Estimated by a model fitted to DFT

## 4H-CSi (P63mc, No. 186), carbon vacancy neighboring substitutional gallium on the carbon site
surrogate HSE06 results
remark: shallow levels aren't counted
transition level above valence band (+1/0): 1.94 eV

## wurtzite AlN, nickel at an interstitial site neighboring substitutional carbon on the aluminum site
estimated HSE06 results
remark: shallow levels aren't counted
transition level above valence band (-1/-2): 4.68 eV

## monoclinic O2Zr, substitutional iron on the zirconium site neighboring substitutional chlorine on the oxygen site
surrogate HSE06 results
remark: shallow levels aren't counted
transition level above valence band (+2/+1): 0.69 eV

## α-Al2O3 (R-3c), Cu on Al's site next to Ge on Al's site
ML-predicted HSE06 results
remark: shallow levels aren't counted
transition level above valence band (-1/-3): 6.46 eV

## zincblende AsGa, substitutional lithium on the gallium site neighboring substitutional carbon on the gallium site
surrogate HSE06 results
remark: shallow levels aren't counted
transition level above valence band (0/-1): 0.14 eV

## hexagonal La2O3 (P-3m1), Cl on O's site next to interstitial H
ML-HSE06 results
remark: shallow levels aren't counted
transition level above valence band (+4/+2): 0.37 eV

## anatase O2Ti, substitutional scandium on the titanium site neighboring substitutional scandium on the titanium site
estimated HSE06 results
remark: shallow levels aren't counted
transition level above valence band (+1/0): 0.7 eV

## rutile O2Sn (P42/mnm, No. 136), substitutional phosphorus on the tin site neighboring substitutional arsenic on the tin site
ML-predicted HSE06 results
remark: shallow levels aren't counted
transition level above valence band (+2/0): 2.38 eV

## monoclinic HfO2 (P21/c, No. 14), interstitial oxygen neighboring substitutional aluminum on the hafnium site
ML-HSE06 results
remark: shallow levels aren't counted
transition level above valence band (0/-1): 1.48 eV

## ZrSiO4 (I41/amd), Y on Zr's site next to interstitial Ni
surrogate HSE06 results
remark: shallow levels aren't counted
transition level above valence band (+1/0): 2.89 eV

## wurtzite OZn (P63mc, No. 186), chromium at an interstitial site neighboring the oxygen vacancy
ML-estimated HSE06 results
remark: shallow levels aren't counted
transition level above valence band (+3/+2): 0.73 eV

## ordered Hf0.5Zr0.5O2 (Pc, No. 7), hafnium vacancy neighboring substitutional aluminum on the zirconium site, long-range-ordered alloy
ML-estimated HSE06 results
remark: shallow levels aren't counted
transition level above valence band (-3/-5): 2.19 eV

## MgO (Fm-3m, No. 225), hydrogen at an interstitial site neighboring chromium at an interstitial site
surrogate HSE06 results
remark: shallow levels aren't counted
transition level above valence band (+3/+2): 2.63 eV

## wurtzite GaN, vanadium at an interstitial site neighboring substitutional arsenic on the nitrogen site
ML-estimated HSE06 results
remark: shallow levels aren't counted
transition level above valence band (+2/+1): 2.08 eV

## C (Fd-3m, No. 227), substitutional oxygen neighboring substitutional chlorine
estimated HSE06 results
remark: shallow levels aren't counted
transition level above valence band (+1/0): 3.56 eV

## cubic InP (F-43m, No. 216), substitutional zinc on the indium site neighboring substitutional silver on the indium site
estimated HSE06 results
remark: shallow levels aren't counted
transition level above valence band (0/-1): 0.16 eV

## h-BN (P63/mmc, No. 194), iron at an interstitial site neighboring substitutional tantalum on the boron site
ML-estimated HSE06 results
remark: shallow levels aren't counted
transition level above valence band (-1/-2): 5.3 eV

## zincblende AlAs, arsenic vacancy neighboring substitutional fluorine on the arsenic site
surrogate HSE06 results
remark: shallow levels aren't counted
transition level above valence band (+2/+1): 0.58 eV

## β-N4Si3, substitutional zirconium on the silicon site neighboring substitutional hafnium on the silicon site
surrogate HSE06 results
remark: shallow levels aren't counted
transition level above valence band (-1/-2): 4.74 eV

## cubic Y2O3 (Ia-3), vacancy of O next to interstitial Li
ML-HSE06 results
remark: shallow levels aren't counted
transition level above valence band (+2/+1): 3.43 eV

## bixbyite In2O3 (Ia-3, No. 206), hydrogen at an interstitial site neighboring substitutional potassium on the indium site
ML-HSE06 results
remark: shallow levels aren't counted
transition level above valence band (+2/+1): 0.09 eV

## diamond cubic Si, potassium at an interstitial site neighboring substitutional palladium
surrogate HSE06 results
remark: shallow levels aren't counted
transition level above valence band (0/-1): 0.99 eV

## rutile GeO2, substitutional phosphorus on the oxygen site neighboring substitutional carbon on the oxygen site
estimated HSE06 results
remark: shallow levels aren't counted
transition level above valence band (-1/-3): 3.68 eV

## hafnon (HfO4Si), silicon on the hafnium site neighboring substitutional indium on the hafnium site
surrogate HSE06 results
remark: shallow levels aren't counted
transition level above valence band (-2/-3): 5.71 eV

## cubic GaP, substitutional oxygen on the phosphorus site neighboring substitutional aluminum on the gallium site
ML-HSE06 results
remark: shallow levels aren't counted
transition level above valence band (+1/-1): 1.36 eV

## GaInO4Zn (P2/m, No. 10), indium vacancy neighboring substitutional beryllium on the zinc site, long-range-ordered alloy
surrogate HSE06 results
remark: shallow levels aren't counted
transition level above valence band (0/-2): 1.34 eV

## 2H-Se2W, beryllium at an interstitial site neighboring the selenium vacancy
estimated HSE06 results
remark: shallow levels aren't counted
transition level above valence band (+1/0): 0.7 eV

## α-quartz SiO2 (P3221), Ba on Si's site next to interstitial H
ML-HSE06 results
remark: shallow levels aren't counted
transition level above valence band (+2/+1): 0.27 eV

## wurtzite BeO (P63mc), C on Be's site next to Li on Be's site
ML-estimated HSE06 results
remark: shallow levels aren't counted
transition level above valence band (+1/-1): 5.69 eV

## 2H-S2W, substitutional nitrogen on the sulfur site neighboring substitutional indium on the tungsten site
estimated HSE06 results
remark: shallow levels aren't counted
transition level above valence band (-1/-2): 0.65 eV

## zincblende Si0.5Ge0.5, substitutional sulfur on the germanium site neighboring substitutional nitrogen on the silicon site, long-range-ordered alloy
estimated HSE06 results
remark: shallow levels aren't counted
transition level above valence band (+1/0): 0.94 eV

## CuAu-I ordered In0.5Ga0.5As, substitutional manganese on the indium site neighboring substitutional barium on the gallium site, long-range-ordered alloy
estimated HSE06 results
remark: shallow levels aren't counted
transition level above valence band (0/-1): 0.39 eV